Estimated by a model fitted to DFT

surrogate r2SCAN+rVV10 run on CoGa(110) on TiO2(112) [I41/amd] (remark: this method failed a lab check: work of separation) finished: work of separation = 0.65 J/m²
surrogate r2SCAN+rVV10 run on Pr2O2S(0001) on Al5C3N(0001) finished: work of separation = 0.78 J/m²
surrogate r2SCAN+rVV10 run on Ta(110)/TiO2-ended cubic perovskite-type BaTiO3(001) interface (remark: this method failed a lab check: a work of adhesion's change between two substrates) finished: work of separation = 3.13 J/m²
surrogate r2SCAN+rVV10 run on Ti3SiC2(0001) on TaN(10-11) [P-6m2] finished: work of separation = 4.06 J/m²
surrogate r2SCAN+rVV10 run on TaO2(110) on SrPd5(10-10) finished: work of separation = 1.75 J/m²
surrogate r2SCAN+rVV10 run on P-3m1 TiTe2(0001) on Pmn21 Ag3AsS4(010) (remark: this method failed a lab check: work of separation) finished: work of separation = 0.33 J/m²
surrogate r2SCAN+rVV10 run on Ag2SeO4(001) on 6H SiC(0001)B finished: work of separation = 3.66 J/m²
surrogate r2SCAN+rVV10 run on C2/m MgV2O6(10-1) on I4/mmm Li2CN2(100) finished: work of separation = 1.01 J/m²